{"compound": "In₀.₅Ga₀.₅As₀.₀₆₂₅Sb₀.₉₃₇₅/In₀.₃₇₅Al₀.₆₂₅As₀.₈₁₂₅Sb₀.₁₈₇₅ heterojunction, strained to In₀.₁₂₅Al₀.₈₇₅Sb (001)", "method": "ML-HSE06+SOC", "remark": "this method failed a lab check", "CBM of In₀.₃₇₅Al₀.₆₂₅As₀.₈₁₂₅Sb₀.₁₈₇₅ relative to In₀.₅Ga₀.₅As₀.₀₆₂₅Sb₀.₉₃₇₅ [eV]": 0.06}